Machine-learning estimates, not calculations

According to surrogate HSE06, Mo on Ga's site next to interstitial H in wurtzite GaN [P63mc] has an E_b for Mo_{Ga}^{2+} + H_{i}^{+} → (Mo_{Ga}-H_{i})^{3+} (positive = bound) of -0.76 eV.
According to surrogate r2SCAN, migration of the Au interstitial in hexagonal lanthanum oxide (triply positive) has a migration barrier of 1.31 eV.
According to surrogate HSE06, the Ti-H pair (Ti_{Hf}–H_{i}) in hafnium oxide [Pca2_1, orthorhombic] has an E_b for Ti_{Hf}^{-} + H_{i}^{+} → (Ti_{Hf}-H_{i})^{0} (positive = bound) of 0.5 eV.
At the ML-estimated HSE06 level, the Be-Fe pair (Be_{Al}–Fe_{Al}) in alpha-alumina [R-3c, rhombohedral] (remark: shallow levels aren't counted) shows an acceptor level (−/0) above E_v of 1.71 eV.
At the ML-r2SCAN level, migration of the Ru_{Ti}–V_{Ti} pair in rocksalt titanium carbide shows a migration barrier of 5.08 eV.
According to ML-predicted HSE06, the Be-Cl pair (Be_{i}–Cl_{i}) in diamond cubic silicon has an E_b for neutral defects (positive = bound) of 1.14 eV.
At the ML-predicted HSE06 level, the Bi-H pair (Bi_{C}–H_{i}) in cubic diamond (carbon) shows an E_b for Bi_{C}^{+} + H_{i}^{0} → (Bi_{C}-H_{i})^{+} (positive = bound) of 0.17 eV.
At the ML-estimated r2SCAN level, Au migration by the interstitial mechanism in Ge [Fd-3m] (diamond-cubic, charge +1) shows a migration barrier of 0.19 eV.
At the ML-estimated HSE06 level, Be on Ge's site next to Mg on Ge's site in zinc-blende SiGe [F-43m] (an ordered alloy) shows an E_b for E_F = E_v + E_g/2 (positive = bound) of -0.3 eV.
At the ML-estimated HSE06 level, the Ga-Ge pair (Ga_{Hf}–Ge_{Hf}) in ordered Hf0.5Zr0.5O2 [Pc, monoclinic] (alloy in an ordered configuration) shows an E_b for Ga_{Hf}^{0} + Ge_{Hf}^{+} → (Ga_{Hf}-Ge_{Hf})^{+} (positive = bound) of 0.46 eV.
At the estimated HSE06 level, the Al-C pair (Al_{Zn}–C_{Zn}) in cubic zinc selenide (remark: shallow levels aren't counted) shows a transition level (−/+) below E_c of 0.56 eV.
According to ML-estimated HSE06, the Ce-F pair (Ce_{O}–F_{i}) in cubic ceria has an E_b for Ce_{O}^{5+} + F_{i}^{-} → (Ce_{O}-F_{i})^{4+} (positive = bound) of 1.48 eV.
According to ML-estimated HSE06, the N-Sr pair (N_{F}–Sr_{Ca}) in calcium fluoride [Fm-3m, cubic] has an E_b for N_{F}^{+} + Sr_{Ca}^{0} → (N_{F}-Sr_{Ca})^{+} (positive = bound) of 0.24 eV.
According to surrogate HSE06, C on Y's site next to a vacancy of O in cubic Y2O3 [Ia-3] (remark: shallow levels aren't counted) has a double acceptor level (2−/−) above E_v of 4.42 eV.
At the surrogate HSE06 level, Sr on Zr's site next to W on Zr's site in monoclinic ZrO2 [P21/c] (remark: shallow levels aren't counted) shows a triple acceptor level (3−/2−) below E_c of 0.01 eV.
At the ML-r2SCAN level, migration of the Sb_{Be}–V_{Be} pair in wurtzite beryllium oxide (singly negative) shows a migration barrier of 2.52 eV.